Machine-learning estimates, not calculations

* bixbyite In2O3 (Ia-3), B–Y complex (B_In–Y_In): surrogate DFT-HSE06 binding energy (> 0 is attractive) for neutral defects 0.25 eV
* α-quartz SiO2 (P3221), Ge on Si's site next to interstitial C: ML-predicted DFT-HSE06 binding energy (> 0 is attractive) for neutral defects 0.55 eV
* Si, B–Ga complex (B_Si–Ga_Si): ML-DFT-HSE06 binding energy (> 0 is attractive) for (B_Si-Ga_Si)[−] from B_Si[−] + Ga_Si[−] + h⁺ -0.02 eV
* zinc-blende GaAs (F-43m), Ag on Ga's site next to O on As's site: ML-estimated DFT-HSE06 binding energy (> 0 is attractive) for (Ag_Ga-O_As)[0] from Ag_Ga[−] + O_As[+] 1.22 eV
* AlN, Zr–Ni complex (Zr_Al–Ni_i): surrogate DFT-HSE06 binding energy (> 0 is attractive) for (Zr_Al-Ni_i)[−] from Zr_Al[−] + Ni_i[0] 0.93 eV
* HfO2 (Pca21), Sn on Hf's site next to Ti on Hf's site: ML-predicted DFT-HSE06 binding energy (> 0 is attractive) for neutral defects 0.11 eV
* InGaZnO4 (P2/m), La–Se complex (La_Ga–Se_O), ordered alloy structure: ML-predicted DFT-HSE06 binding energy (> 0 is attractive) for neutral defects 0.11 eV
* beta-Ga2O3 (C2/m), Sc–Si complex (Sc_Ga–Si_Ga): surrogate DFT-HSE06 binding energy (> 0 is attractive) for (Sc_Ga-Si_Ga)[+] from Sc_Ga[0] + Si_Ga[+] 0.07 eV